These calculated values have been blurred a little, so none is exact.

Within the approximate HSE06 approximation, the ε(2+/0) − Ev for substitutional S on the As site complexed with substitutional S on the As site (S_As–S_As) in zinc-blende GaAs (F-43m, #216) (remark: the host may rearrange around S_As–S_As(0)) takes the value 1.14 eV.
In the case of substitutional Ca on the Hf site complexed with substitutional La on the Hf site (Ca_Hf–La_Hf) in monoclinic HfO2 (P21/c, #14) (remark: the host may rearrange around Ca_Hf–La_Hf(-1)), the ε(-/3-) − Ev from approximate HSE06 is 2.1 eV.
With the approximate HSE06 functional, the Ec − ε(-/2-) for substitutional Mg on the B site complexed with a N monovacancy (Mg_B–V_N) in h-BN works out to about -0.77 eV.
For a Σ5(310) grain boundary in W with Si in hole 2 and C in hole 3, in a 3-fold cell, the approximate r2SCAN ΔE_seg per defect is about -1.0 eV.
Approximate HSE06 predicts the Ec − ε(-/2-) for an O monovacancy complexed with an interstitial H atom (V_O–H_i) in sinoite (Si2N2O) to be 0.39 eV.
If approximate HSE06 is used for the Ge/Si(110) heterostructure with an interfacial Ge or Si atom replaced by C (1.59×10¹⁴ per cm²), the resulting energy of segregation from the germanium interior to the interface is -0.24 eV.
The value we adopt for the approximate HSE06 association energy (energy cost of separating the pair) for EF = Ev + Eg/2 of substitutional Ge on the Si site complexed with a Si monovacancy (Ge_Si–V_Si) in alpha-quartz SiO2 (remark: Ge_Si–v_Si(-1) may not be converged; Ge_Si–v_Si can rearrange into a lower defect) is about 0.69 eV.
Approximate r2SCAN with HSE06 band edges puts the p-type Schottky barrier for the ZrPt3/AlGaN2(000-1) metal-semiconductor junction (remark: this method failed its lab check) at 1.7 eV.
Using approximate r2SCAN with HSE06 band edges, we find that the p-type Schottky barrier for the Pt2Si/Si(001) metal-semiconductor junction, with Cl segregated at the interface (remark: this method failed its lab check) is 0.13 eV.
With approximate HSE06, the association energy (energy cost of separating the pair) for Ca_La^{•} + Sr_La^{×} ⇌ (Ca_La–Sr_La)^{•} for substitutional Ca on the La site complexed with substitutional Sr on the La site (Ca_La–Sr_La) in rhombohedral AlLaO3 (R-3c, #167) is about 0.19 eV.
If you need the conduction band offset (second layer relative to the first layer) for Si0.09375Ge0.90625/Si0.625Ge0.375 on Si0.09375Ge0.90625(001), approximate HSE06 + SOC gives -0.35 eV.
